Machine-learning estimates, not calculations

Cr(110) on top of PtSi(210) (MnP type) by ML-r²SCAN+rVV10 (remark: this method has passed no lab check, and failed one on pairs that react) → interfacial work of separation 3.27 J/m²
P42/mnm RuO2(110) on F-43m GaN(110) by ML-r²SCAN+rVV10 (remark: this method failed a lab check: work of separation) → interfacial work of separation 0.98 J/m²